Formula & Theory & Remark & Work of adhesion W$_{ad}$ for rigid separation [J/m²] \\
\hline
largely disordered Zr3Al on amorphous HfO2 & ML-r2SCAN & a learned potential made the glass & 3.65 \\